Task: estimate the ML-HSE06 result for Ni2V4MnGeO14 (P-1).
Answer: n_max − n_min 0.145

Task: estimate the ML-r²SCAN result for Rh5TiSn4 (P4/mmm).
Answer: hyperbolic window width 0.000 eV

Q: What does ML-r2SCAN+rVV10 and r2SCAN give for AlNa2IO6 (R3)?
A: The Fröhlich α (holes) is 10.0.

Q: What does ML-r²SCAN give for Ga5Hf3 (Pmmm)?
A: The C66 is 78.4 GPa.